Machine-learning estimates (not first-principles results):

- Cs3GaNb4W4O24 in P1, no. 1: ML-r2SCAN+U formation energy -2.53 eV per atom
- Hf3Ni3Bi4 in I-43d, no. 220: ML-r2SCAN+D4 formation energy -0.26 eV per atom